{"compound": "CuAu(101) on top of TiSi(001) (FeB type)", "method": "ML-r²SCAN+rVV10", "remark": "this method failed a lab check", "interface separation energy [J m-2]": 2.7}
{"compound": "Sn(100) on top of Zr-terminated ZrB2(0001) (aluminium diboride type)", "method": "ML-r²SCAN+rVV10", "remark": "this method failed a lab check", "interface separation energy [J m-2]": 3.3}
{"compound": "Pb(001) on Al-ended LiAlO2(101) (γ-LiAlO2 structure)", "method": "ML-r²SCAN+rVV10", "remark": "this method failed a lab check", "interface separation energy [J m-2]": 0.6}
{"compound": "CoAl(110) on Pt2Si(100) (ThH2 structure)", "method": "ML-r²SCAN+rVV10", "remark": "this method failed a lab check", "interface separation energy [J m-2]": 3.5}
{"compound": "Cu(001) on top of TiSi2(001) (C49 structure)", "method": "ML-r²SCAN+rVV10", "remark": "this method failed a lab check", "interface separation energy [J m-2]": 3.2}
{"compound": "Zn(0001) on top of MoN(10−11) (δ-MoN type)", "method": "ML-r²SCAN+rVV10", "remark": "this method failed a lab check", "interface separation energy [J m-2]": 2.1}
{"compound": "In(101) on Al-ended Ti2AlC(0001) (211 MAX structure)", "method": "ML-r²SCAN+rVV10", "remark": "this method failed a lab check", "interface separation energy [J m-2]": 1.5}
{"compound": "Fe(110) on Mg-ended KMgF3(001) (cubic perovskite structure)", "method": "ML-r²SCAN+rVV10", "remark": "this method failed a lab check", "interface separation energy [J m-2]": 0.6}